Surrogate-model predictions for real and hypothetical materials (not calculations)

ML-r²SCAN+rVV10 run on Ba₂Pt₂Sb₃ in Cmcm, No. 63 finished: −ε′/ε″ (633 nm) = 0.0
ML-DFT-r2SCAN run on Se₂LaAg₃ in Cmmm, No. 65 finished: −ε′/ε″ (633 nm) = 0.0
ML-DFT-r2SCAN run on La₂Pd₂Ag₃ in C2/m, No. 12 finished: −ε′/ε″ (633 nm) = 0.2
ML-DFT-r2SCAN run on Sr11Ca3Te2Pd2Au3 in C2/m finished: −ε′/ε″ (633 nm) = 0.6
ML-DFT-r2SCAN run on Hf2Sc2Nb3Ga2B2N2 in P-6m2 finished: −ε′/ε″ (633 nm) = 0.0
ML-r²SCAN+rVV10 run on AuInSb in F4̄3m, No. 216 finished: −ε′/ε″ (633 nm) = 0.4
ML-DFT-r2SCAN run on Ca₃RhBi₃ in Pm3̄m, No. 221 finished: −ε′/ε″ (633 nm) = 0.5
ML-DFT-r2SCAN run on Ba₆La₄MgAlPd₄ in Cm, No. 8 finished: −ε′/ε″ (633 nm) = 0.4
ML-DFT-r2SCAN run on CoNb4Mo5 in P4/mmm finished: −ε′/ε″ (633 nm) = 0.2
ML-DFT-r2SCAN run on Zr₂NiAl in I4̄m2, No. 119 finished: −ε′/ε″ (633 nm) = 0.1
ML-DFT-r2SCAN run on MnRhIr in Cmcm finished: −ε′/ε″ (633 nm) = 0.2
ML-DFT-r2SCAN run on HfTa5Mn6 in Cmmm finished: −ε′/ε″ (633 nm) = 0.0
ML-DFT-r2SCAN run on Hf3Tc3CN7 in Amm2 finished: −ε′/ε″ (633 nm) = 0.0
ML-DFT-r2SCAN run on Ba₃Mg₃InAu₅ in P4/mmm, No. 123 finished: −ε′/ε″ (633 nm) = 0.7
ML-DFT-r2SCAN run on Ag3MnZn3 in Cmmm finished: −ε′/ε″ (633 nm) = 0.8
ML-DFT-r2SCAN run on ScRhZn₂ in I4/mmm, No. 139 finished: −ε′/ε″ (633 nm) = 0.0
ML-DFT-r2SCAN run on Sc₆Li₅Zn in Immm, No. 71 finished: −ε′/ε″ (633 nm) = 0.4
ML-DFT-r2SCAN run on Hf₆MnCu in C2/m, No. 12 finished: −ε′/ε″ (633 nm) = 0.1
ML-DFT-r2SCAN run on Be₂GaB₆ in P6/mmm, No. 191 finished: −ε′/ε″ (633 nm) = 0.7
ML-r²SCAN+rVV10 run on Ni₂TaIr₂ in Cmcm, No. 63 finished: −ε′/ε″ (633 nm) = 0.0
ML-DFT-r2SCAN run on Ba2Sc17 in R-3m finished: −ε′/ε″ (633 nm) = 0.2
ML-DFT-r2SCAN run on Ca2RhAg in Fm-3m finished: −ε′/ε″ (633 nm) = 1.0
ML-DFT-r2SCAN run on La2Ni4Zn5 in Fmmm finished: −ε′/ε″ (633 nm) = 0.1
ML-DFT-r2SCAN run on Mn₄Al₁₂Pt₃RhW in Pmn2₁, No. 31 finished: −ε′/ε″ (633 nm) = 0.0
ML-DFT-r2SCAN run on La₅Ti₂O₁₂ in C2/m, No. 12 finished: −ε′/ε″ (633 nm) = 0.0
ML-r²SCAN+rVV10 run on BaInAg₆Sb₂Au₄ in P6̄m2, No. 187 finished: −ε′/ε″ (633 nm) = 0.4
ML-DFT-r2SCAN run on Nb5Ir4Zn in P4/mmm finished: −ε′/ε″ (633 nm) = 0.0
ML-DFT-r2SCAN run on Zr₄PtRh in Cmmm, No. 65 finished: −ε′/ε″ (633 nm) = 0.2
ML-DFT-r2SCAN run on Rh2Pt6B in Imm2 finished: −ε′/ε″ (633 nm) = 0.9
ML-DFT-r2SCAN run on Ba₄TbGa₂Ag in Imma, No. 74 finished: −ε′/ε″ (633 nm) = 0.2
ML-DFT-r2SCAN run on TaFeTe in P4/nmm, No. 129 finished: −ε′/ε″ (633 nm) = 0.0
ML-DFT-r2SCAN run on GaMn₃N₄ in Pm3̄m, No. 221 finished: −ε′/ε″ (633 nm) = 0.1